Compound; Symmetry; Functional; Result
orthorhombic aluminum yttrium silicide (Al3Y3Si4); No. 38; ML-r²SCAN; Debye velocity 4.36 km/s
tetragonal BiLaOTe2; No. 129; ML-r2SCAN shifted to the HSE06 gap with spin–orbit coupling; ordinary index n_o at 589 nm (E ⊥ c) 2.57